| Crystal | Symmetry | Theory | Predicted least direct gap [eV] |
|---|---|---|---|
| ZrH₃₀C₃₃N₈Cl₂F₂ | #31 | ML-HSE06 | 3.16 |